# Neural-network predictions for materials that may not exist

We ran an ML model of a dielectric-dependent hybrid+SOC on the interface of Ca$_{0.5}$Pb$_{0.5}$Zr$_{0.75}$Ti$_{0.25}$O$_{3}$ with Y$_{0.5}$La$_{0.5}$ScO$_{3}$, coherently strained to (001)-oriented SrSnO$_{3}$ (remark: this method failed a lab check) and found that its band offset VBM(first layer) − VBM(second layer) is 1.1 eV.
We ran an ML model of a dielectric-dependent hybrid+SOC on the interface of NaTaO$_{3}$ with Sr$_{0.5}$Pb$_{0.5}$Hf$_{0.25}$Ti$_{0.75}$O$_{3}$, coherently strained to (001)-oriented GdScO$_{3}$ (remark: this method failed a lab check) and found that its band offset VBM(first layer) − VBM(second layer) is -1.1 eV.